{"formula": "CsTaMoFeTe3", "sg": "P21/m", "xc": "ML-r²SCAN", "resistivity at 300 K [μΩ cm]": 187}
{"formula": "Sr6Si3Te8Se4", "sg": "P1, no. 1", "xc": "ML-r²SCAN", "bulk modulus [GPa]": 28.7}
{"formula": "TiPd2Zn", "sg": "Fm-3m", "case": "(331) surface", "xc": "ML-r²SCAN", "surface energy [J/m2]": 1.70}
{"formula": "Hf2NbAlGa2W", "sg": "R3", "xc": "ML-r²SCAN", "predicted band gap [eV]": 0.00}
{"formula": "monolayer phosphorene on Sc(0001)", "xc": "ML-r2SCAN+rVV10", "unrelaxed work of separation [J/m²]": 4.81}
{"formula": "YCuSb2", "sg": "I-43m, no. 217", "xc": "ML-r²SCAN", "remark": "without LO-TO splitting", "highest zone-center phonon [cm-1]": 182}
{"formula": "AgNb0.25Ta0.75O3–Na0.5K0.5SbO3 heterointerface grown on Na0.5Ag0.5NbO3(001)", "xc": "an ML model of a dielectric-dependent hybrid with spin–orbit coupling", "remark": "this method failed a lab check", "hole barrier from the first layer into the second [eV]": 1.26}
{"formula": "CsCuSn16H14S4", "sg": "Cm, no. 8", "xc": "ML-r2SCAN+rVV10", "hole mass [m_e]": 0.88}
{"formula": "NbCrW3", "sg": "Cmcm, no. 63", "xc": "ML-r²SCAN", "plasma frequency [eV]": 5.39}
{"formula": "Mn2FeZr", "sg": "P4mm, no. 99", "xc": "ML-r²SCAN", "bulk modulus [GPa]": 93}
{"formula": "SrVIn8Re3", "sg": "P2221, no. 17", "xc": "ML-r²SCAN", "shear modulus [GPa]": 44.8}
{"formula": "Y0.5Bi0.5Sc0.75Lu0.25O3–LaLu0.5Sc0.5O3 heterointerface grown on KTa0.25Nb0.75O3(001)", "xc": "an ML model of a dielectric-dependent hybrid with spin–orbit coupling", "remark": "this method failed a lab check", "electron barrier from the first layer into the second [eV]": 1.53}
{"formula": "strontium nickelate", "sg": "C2/c, no. 15", "case": "(001) slab", "xc": "ML-r2SCAN+U+rVV10", "ionization potential [eV]": 5.12}
{"formula": "Ga0.5625In0.4375As–In0.125Ga0.875As0.5P0.5 heterointerface grown on Zn0.375Cd0.625Se(001)", "xc": "ML-HSE06 with spin–orbit coupling", "remark": "this method failed a lab check", "hole barrier from the first layer into the second [eV]": 0.00}
{"formula": "BaCo2P2O8", "sg": "I41/acd", "case": "(101) surface, from the bulk band edges", "xc": "ML-r2SCAN+U", "ionization potential [eV]": 5.91}
{"formula": "Re (0001)/YOF (0001) (rhombohedral oxyfluoride type)", "xc": "ML-r2SCAN+rVV10", "remark": "this method failed a lab check", "work of separation [J/m²]": 0.56}